Machine-learning estimates, not calculations

compound & theory & work of separation [J/m²] \\
\hline
Au(100) [Fm$\bar{3}$m] on top of Pb(100) [Fm$\bar{3}$m] & ML-predicted r²SCAN+rVV10 & 1.8 \\
ScNi$_{2}$(100) [Fd$\bar{3}$m] on top of NdSb(100) [Fm$\bar{3}$m] & ML-predicted r²SCAN+rVV10 & 2.09 \\
ZrNi$_{3}$(0001) [P6$_{3}$/mmc] on top of Cu(100) [Fm$\bar{3}$m] & ML-predicted r²SCAN+rVV10 & 3.64 \\
CoPt(100) [P4/mmm] on top of WB$_{2}$(0001) [P6$_{3}$/mmc] & ML-predicted r²SCAN+rVV10 & 5.68 \\